Cd3BeCa2P4 (space group P2_1/m), (001) facet | an ML model of the study of adsorption in HSE06 (starting from r²SCAN's structures) | adsorption energy of CO by HSE06 -0.36 eV
Mg2BaN2 (space group P6_3/mmc), (10-10) facet | ML-RPBE | adsorption energy of H by RPBE -0.62 eV
NiGeSb4O12 (space group C2), (100) facet | ML-RPBE | adsorption energy of H by RPBE -1.04 eV
Zn4SeO7 (space group P2_12_12), (010) facet | an ML model of the study of adsorption in HSE06+D4 (starting from r²SCAN's structures) | adsorption energy of H2O by HSE06+D4 -1.13 eV
Ca2NiAg (space group Amm2), (001) surface | an ML model of the study of adsorption in HSE06 (starting from r²SCAN's structures) | adsorption energy of H by HSE06 -0.63 eV
platinum(IV) sulfide (space group Pa-3), (100) facet | ML-r2SCAN meta-GGA | adsorption energy of F by r2SCAN 0.51 eV
Pd5CdSi (space group P4/mmm), (101) surface | ML-r2SCAN meta-GGA | adsorption energy of H by r2SCAN -0.48 eV
Sn4Ir6La (space group P-6m2), (11-23) facet | ML-RPBE | adsorption energy of H by RPBE -0.81 eV
Ti2B (space group I4/mcm), (001) surface | an ML model of the study of adsorption in HSE06+D4 (starting from r²SCAN's structures) | adsorption energy of N by HSE06+D4 -3.76 eV
InRu5Zr4 (space group P4/mmm), (112) facet | ML-RPBE | adsorption energy of H by RPBE -0.91 eV
KNaNi2GaB3O9 (space group Ima2), (010) facet | ML-r2SCAN meta-GGA | adsorption energy of O by r2SCAN 2.61 eV
Pt4Rh3As8P6 (space group P2/m), (170) facet | ML-r2SCAN meta-GGA | adsorption energy of S by r2SCAN -0.46 eV
ScZr5N8 (space group C2/m), (210) surface | ML-RPBE | adsorption energy of S by RPBE -0.88 eV
ZrBiAs3Pd11 (space group R3), (21-31) surface | ML-RPBE | adsorption energy of H by RPBE -0.27 eV
RhPd2Te6 (space group P-31m), (20-21) facet | ML-RPBE | adsorption energy of N by RPBE 2.12 eV
Ge3BaTe4 (space group R3m), (11-20) facet | an ML model of the study of adsorption in HSE06+D4 (starting from r²SCAN's structures) | adsorption energy of H by HSE06+D4 0.64 eV
PbCdYb (space group P-62m), (10-10) facet | an ML model of the study of adsorption in HSE06 (starting from r²SCAN+rVV10's structures) | adsorption energy of O by HSE06 -1.44 eV
NiTiSi2 (space group P4/mmm), (111) facet | ML-r2SCAN meta-GGA | adsorption energy of H by r2SCAN -0.31 eV
Pt3CoFe4 (space group I4/mmm), (001) facet | ML-r2SCAN meta-GGA | adsorption energy of F by r2SCAN -0.87 eV
Be5Li2Mn4 (space group Cmmm), (010) facet | ML-RPBE | adsorption energy of H by RPBE -0.39 eV
YCa (space group R-3m), (01-18) facet | ML-r2SCAN meta-GGA | adsorption energy of Cl by r2SCAN -3.43 eV
Mn4V3Ta (space group Pmmm), (001) facet | ML-RPBE | adsorption energy of O by RPBE -1.97 eV
MgCe6N8 (space group Fm-3m), (100) facet | an ML model of the study of adsorption in HSE06 (starting from r²SCAN's structures) | adsorption energy of H by HSE06 -1.17 eV
Tm3As2S (space group Immm), (001) facet | ML-RPBE | adsorption energy of H by RPBE 0.40 eV